Surrogate-model predictions

cubic aluminum phosphide (110)/tetragonal zinc germanium phosphide (110) by ML-predicted r2SCAN+rVV10 => work of separation 2.18 J/m2
trigonal silicon ditelluride (0001)/body-centered cubic niobium(100) by ML-predicted r2SCAN+rVV10 => work of separation 3.31 J/m2
rhombohedral potassium bromate (112̄0)/cubic potassium chloride (100) by ML-predicted r2SCAN+rVV10 => work of separation 0.24 J/m2
CuAu-type NbIr(101)/cubic PtAl(110) by ML-predicted r2SCAN+rVV10 => work of separation 3.71 J/m2
indium oxide (112̄0) (corundum structure) covered by palladium(001) by ML-predicted r2SCAN+rVV10 (remark: this method failed a lab check: a work of adhesion's change between two substrates) => work of separation 1.65 J/m2
Ba(110) on TiAl-ended Ti3AlC(001) (antiperovskite structure) by ML-predicted r2SCAN+rVV10 (remark: this method has passed no lab check, and failed one on pairs that react) => work of separation 1.39 J/m2
P63/mmc NiAs(10-10) on R-3m KPrO2(10-14) by ML-predicted r2SCAN+rVV10 (remark: this method failed a lab check: work of separation) => work of separation 0.67 J/m2
Pm-3m LiTl(100) on I4/mmm Pt2Si(101) by ML-predicted r2SCAN+rVV10 => work of separation 2.43 J/m2
tantalum nitride (110) (rock salt structure) covered by sodium(110) by ML-predicted r2SCAN+rVV10 (remark: this method has passed no lab check, and failed one on pairs that react) => work of separation 1.78 J/m2
beryllium aluminate (101) (olivine type) covered by palladium(111) by ML-predicted r2SCAN+rVV10 (remark: this method failed a lab check: a work of adhesion's change between two substrates) => work of separation 1.38 J/m2
Fm-3m Pb(111) on Fm-3m ZrO2(111) by ML-predicted r2SCAN+rVV10 (remark: this method failed a lab check: work of separation) => work of separation 0.59 J/m2
tetragonal tungsten disilicide (001)/cubic iridium(110) by ML-predicted r2SCAN+rVV10 => work of separation 5.21 J/m2
Im-3m Mo(100) on Fddd TiGe2(001) by ML-predicted r2SCAN+rVV10 => work of separation 4.18 J/m2
orthorhombic Nb₃B₄(001)/α-CaF₂(110) by ML-predicted r2SCAN+rVV10 (remark: this method failed a lab check: work of separation) => work of separation 0.89 J/m2
cubic titanium nitride (100)/tetragonal HgCdTe₂(100) [zincblende (110)] by ML-predicted r2SCAN+rVV10 (remark: this method failed a lab check: work of separation) => work of separation 0.57 J/m2
cubic LaMg(100)/hexagonal close-packed lutetium(0001) by ML-predicted r2SCAN+rVV10 => work of separation 1.85 J/m2